compound, space group, case, method, result
Li2MnCl4 (lithium manganese chloride), "R-3c, #167", -, ML-r2SCAN+U+rVV10, electron mass (in the ab plane) 4.9 m_e
intermetallic Pd4Sc3In, "C2/m, #12", -, ML-DFT-r2SCAN, volume 17.7 Å³ per atom
intermetallic La2RhZn, "R-3m, #166", -, ML-DFT-r2SCAN, states at Fermi level 0.81 per eV per atom
EuFeGe (europium iron germanide), "P21/c, #14", -, ML-DFT-r2SCAN, Poisson ratio 0.264
Sr3WO6 (strontium tungsten oxide), "R-3, #148", for T = 300 K, ML-DFT-r2SCAN, frequency below which heat is carried (50%) 46.0 cm-1
intermetallic YNiFe4, "P-6m2, #187", -, ML-DFT-r2SCAN, unscreened plasma energy of free electrons 4.01 eV
SrCaTa2O7, Pnma, -, ML-DFT-r2SCAN, elastic constant (C12) 77 GPa
ErCoSb2, P4/nmm, -, ML-DFT-r2SCAN, transverse sound speed 2.19 km/s
Na2Ce3H2Pb3F22, "R-3m, #166", -, ML-DFT-r2SCAN, Young's modulus 56 GPa
K2PdSe2 (potassium palladium selenide), "Immm, #71", "(001)-oriented surface, from the bulk band edges", ML-DFT-HSE06, electron affinity 1.10 eV
Li3Ta8N12 (lithium tantalum nitride), "C2/m, #12", -, ML-DFT-r2SCAN, Young's modulus 402 GPa
Hf4SiC2P, "P-6m2, #187", -, ML-DFT-r2SCAN, interband ε2 (1.25 eV) 24.9
Cu2MnAlO4 (copper manganese aluminum oxide), "P-3m1, #164", -, ML-r2SCAN+U shifted to the HSE06 gap, estimated onset above band gap 0.283 eV
intermetallic Sc4NiPt2Zn, "R-3m, #166", -, ML-DFT-r2SCAN, interband ε2 (1 eV) 17.9
intermetallic Sc6RuCo5, "Immm, #71", -, ML-DFT-r2SCAN, lowest plasma frequency 2.55 eV
Mg2HfVO6 (magnesium hafnium vanadium oxide), "P1, #1", -, ML-DFT-HSE06, estimated band gap with spin-orbit coupling 2.79 eV